Estimated by a model fitted to DFT

At the surrogate HSE06 level, a nearest-neighbor pair of substitutional Hf on the In sublattice and B substituting for Zn in InGaZnO4 (P2/m) (an ordered alloy) shows an equilibrium binding energy at the valence band's top of -0.1 eV.

At the ML-estimated HSE06 level, nitrogen substituting for silicon beside substitutional beryllium on the silicon sublattice in 4H-SiC shows a binding energy associated with Be_Si(0) + N_Si(+1) → Be_Si–N_Si(+1) of 0.65 eV.

According to ML-estimated HSE06, the Cu_In-N_P pair in zinc-blende InP (F-43m) has a neutral binding energy of 0 eV.

According to ML-HSE06, interstitial Fe beside substitutional C on the S sublattice in 2H-WS2 has a binding energy at E_F = mid-gap of 1.98 eV.

According to surrogate HSE06, the Mn-on-Al substitution next to one N atom in place of a host O atom in θ-Al2O3 (C2/m) has a binding energy for E_F pinned at mid-gap of 0.56 eV.

At the ML-predicted HSE06 level, substitutional carbon on the zirconium sublattice paired with silicon on the zirconium site in monoclinic ZrO2 shows a binding energy of the +3 complex of 1.08 eV.

According to ML-estimated HSE06, the first-neighbour pair formed by Mn substituting for Hf and Si on the Hf sublattice in monoclinic HfO2 has a binding energy associated with Mn_Hf(-2) + Si_Hf(-1) → Mn_Hf–Si_Hf(-3) of 0.35 eV.

At the ML-estimated HSE06 level, substitutional In on the Al sublattice paired with a F interstitial in zinc-blende AlAs shows a Fermi-level-dependent binding energy at the valence band's top of -0.02 eV.

At the estimated HSE06 level, a Cl_Se substitution beside beryllium replacing a zinc atom in zinc-blende ZnSe (F-43m) shows a binding energy when E_F lies at the conduction band's bottom of 0.1 eV.

According to estimated HSE06, an Ag_Ce substitution paired with the Ce vacancy in fluorite CeO2 has a binding energy at E_F = mid-gap of 0.01 eV.

According to ML-predicted DFT-HSE06, a complex of a gallium self-interstitial and a vanadium interstitial defect in β-gallium(III) oxide (C2/m, #12) has an Eb for (Ga_i–vanadium_i) (q = +2) formed from Ga_i (q = +1) + vanadium_i (q = +1) (energy cost of separating the pair) of 0.52 eV.

According to ML-estimated HSE06, Sn at a site normally held by Al and Mn occupying one Al site on neighbouring sites in 2H-AlN has a binding energy (attraction positive) for Mn_Al(0) + Sn_Al(+1) → Mn_Al–Sn_Al(+1) of 0.09 eV.

At the surrogate HSE06 level, a vacancy of La next to a vacancy of La in rhombohedral LaAlO3 shows a charge-conserving binding energy for v_La(-3) + v_La(-2) → v_La–v_La(-5) of -0.51 eV.

At the ML-HSE06 level, O in place of one Zn atom next to Te replacing an O atom in wurtzite ZnO shows a charge-neutral pair binding energy of 2.21 eV.

According to ML-HSE06, the Na_Zr-Sn_Si pair in zircon-type ZrSiO4 has a binding energy of the complex formed via Na_Zr(0) + Sn_Si(0) → Na_Zr–Sn_Si(0) of 0.49 eV.

At the surrogate HSE06 level, one Mg atom in place of a host Hf atom in the first coordination shell of the P_O substitutional defect in Hf0.5Zr0.5O2 in hafnia's polar orthorhombic form, with Hf and Zr in alternate (001) planes shows a binding energy at E_F = mid-gap of 1.25 eV.

At the ML-HSE06 level, interstitial manganese beside silver in place of one boron atom in cubic BAs (F-43m) shows a binding energy (positive if they attract) (Ag_B(0) + Mn_i(+1) → Ag_B–Mn_i(+1)) of 0.77 eV.

According to ML-HSE06, a P_Si substitution beside As on the N site in orthorhombic Si2N2O has a binding energy when E_F lies at mid-gap of 0.55 eV.

According to ML-HSE06, one Na atom in an interstitial position immediately neighbouring B occupying one Ga site in wurtzite GaN has an equilibrium binding energy at mid-gap of 0.26 eV.

According to surrogate HSE06, a Cr_i interstitial beside silicon replacing a carbon atom in diamond (C) has a binding energy (positive if they attract) (Si_C(0) + Cr_i(+1) → Si_C–Cr_i(+1)) of 0.35 eV.

At the surrogate HSE06 level, Sn at a site normally held by Si with an extra Li atom between lattice sites as its nearest neighbour in β-Si3N4 shows a pair binding energy at total charge -3 of 0.22 eV.

According to surrogate HSE06, the In_Ga-Y_Ga pair in ZB GaAs has a fixed-charge binding energy (q = 0) of -0.03 eV.

At the ML-HSE06 level, the 1NN complex of Ga substituting for O with one Cu atom in an interstitial position in alpha-quartz SiO2 (P3221) shows a binding energy (Fermi level at the valence band's top) of -2.23 eV.

At the ML-predicted HSE06 level, the Nb_Ti-Cu_i pair in rutile TiO2 shows a pair binding energy at total charge 0 of 0.17 eV.